{"compound": "Pt2Si(100) (ThH2 structure) covered by Sn(100)", "method": "ML-r2SCAN+rVV10", "remark": "this method failed a lab check", "work of interfacial separation per unit area [J m⁻²]": 2.05}